| Crystal | Symmetry | System | Functional | Remark | Result |
|---|---|---|---|---|---|
| Ca6U3B3MoO21 | P1 | - | ML-r²SCAN+U and HSE06 | - | ε(0) 15 |
| 6H-SiC(0001)/Cr<sub>3</sub>Ge interface | - | - | ML-r²SCAN with HSE06 band edges | this method failed a lab check | Schottky barrier height for electrons 0.9 eV |
| CrVS | P6<sub>3</sub>mc | - | ML-r²SCAN+rVV10 | - | shear modulus 78 GPa |
| amorphous Nb83Ta17 oxide | - | - | ML-r²SCAN+rVV10 | a learned potential made the glass | mass density (ρ) 4.6 g/cc |
| P6<sub>3</sub>/mmc Os(10-10) grown on Pnma Sr<sub>2</sub>Sn(001) | - | - | ML-r²SCAN+rVV10 | this method failed a lab check | work of separation per unit area 2.5 J m⁻² |
| YInSeS | P-6m2 | - | ML-GW (G0W0 from r²SCAN) | - | estimated energy gap 1.8 eV |
| bilayer GaGeS | - | - | ML-r²SCAN+rVV10 | this method failed a lab check | separation energy per unit area 0.25 J m⁻² |
| Ce3As2N2 | C2/m | Ce migration by the vacancy mechanism, charge: 3, path: the easiest | ML-r²SCAN on a learned potential's paths | - | migration barrier 2.0 eV |
| Cr16Ta15VO88 | R3m | - | ML-r²SCAN+rVV10 | - | effective mass of a hole (m*<sub>h</sub>) 10 mₑ |
| Zr<sub>6</sub>As<sub>2</sub>N | C2/m | - | ML-r2SCAN | - | ΔE<sub>f</sub> -1.1 eV atom⁻¹ |
| Ti<sub>2</sub>NiGeO<sub>6</sub> | I-4m2 | - | ML-r2SCAN | - | electronic contribution to the dielectric constant from r2SCAN 6.4 |
| C<sub>16</sub>H<sub>14</sub>CdN<sub>6</sub> | P2<sub>1</sub>/c | - | ML-r²SCAN+rVV10 | - | effective mass of a hole (m*<sub>h</sub>) 6 mₑ |
| C<sub>10</sub>H<sub>6</sub>CrO<sub>5</sub> | P-1 | - | ML-r²SCAN+rVV10 | - | m<sub>e</sub>* 11 mₑ |
| Ca<sub>3</sub>GeO<sub>5</sub> | C2 | - | ML-r2SCAN | - | effective mass of a hole (m*<sub>h</sub>) 4 mₑ |
| SiGe(110)/Ru<sub>2</sub>B<sub>3</sub> interface | - | - | ML-r²SCAN with HSE06 band edges | this method failed a lab check | Schottky barrier height for electrons 0.6 eV |
| I41/amd Mo2N(101) on 4H SiC(11-20) | - | - | ML-r²SCAN+rVV10 with HSE06 band edges | this method failed a lab check | Schottky barrier height for electrons 1.6 eV |
| C2/c Ta2O5(110) on P63/mmc TlInS2(0001) | - | - | ML-r²SCAN+rVV10 | this method failed a lab check | work of separation per unit area 0.5 J m⁻² |
| B<sub>7</sub>H<sub>13</sub>Br<sub>3</sub>O<sub>3</sub> | P2<sub>1</sub> | - | ML-r²SCAN+rVV10 | - | m<sub>e</sub>* 5 mₑ |
| In<sub>2</sub>IrZr | Cmcm | - | ML-PBEsol | - | ΔE<sub>f</sub> -0.5 eV atom⁻¹ |
| crystalline TaHfN<sub>2</sub> on top of HfSiO<sub>4</sub> | - | - | ML-r2SCAN | a learned potential made the glass | rigid work of separation 0.8 J m⁻² |
| C12H10I3N2As | P-1 | - | ML-r²SCAN+rVV10 | - | m<sub>e</sub>* 4 mₑ |
| glassy Pt-Si (34 at.% Si, balance Pt) | - | - | ML-r2SCAN | a learned potential made the glass; the modulus is about 15% above a fully relaxed glass's | Young's modulus of elasticity 109 GPa |
| Ruddlesden–Popper PbCs<sub>2</sub>Br<sub>4</sub> | - | (116) face | ML-r²SCAN+rVV10 | - | IP 5.4 eV |
| Te-Se-Si glass (13 at.% Se and 13 at.% Si, balance Te) | - | - | an ML model of a learned potential | - | mass density (ρ) 5.0 g/cc |
| GaSb/In0.1875Al0.125Ga0.6875Sb on InP(001) | - | - | ML-HSE06 + spin-orbit coupling | this method failed a lab check | E<sub>c</sub>(In<sub>0.1875</sub>Al<sub>0.125</sub>Ga<sub>0.6875</sub>Sb) - E<sub>c</sub>(GaSb) -0.1 eV |
| SnNdSbO<sub>6</sub> | P4<sub>2</sub>nm | (110) face, from the bulk band edges | ML-r2SCAN | 4f levels left out | IP 7.3 eV |
| NpAcSrN<sub>4</sub> | I4mm | - | ML-r2SCAN | - | ΔE<sub>f</sub> -1.3 eV atom⁻¹ |
| Fr<sub>2</sub>NaCoC<sub>6</sub>N<sub>6</sub> | P2<sub>1</sub>/c | (21-1) face, from the bulk band edges | ML-r2SCAN | - | IP 7.8 eV |
| Ga<sub>48</sub>Ge<sub>7</sub>PRu<sub>8</sub> | Pm-3 | (111) face | ML-r2SCAN | - | γ<sub>surf</sub> 0.9 J m⁻² |
| CaSb<sub>2</sub>O<sub>5</sub> | Pnma | (011) face, from the bulk band edges | ML-HSE06 | - | IP 5.9 eV |
| Bi | C2/m | dilute Cu solute | ML-r²SCAN+rVV10 | - | solution energy relative to the elemental solute 1.1 eV |
| lanthanum oxycyanamide (La<sub>2</sub>O<sub>2</sub>(CN<sub>2</sub>)) | P-3m1 | - | ML-r2SCAN | - | m<sub>e</sub>* 1.6 mₑ |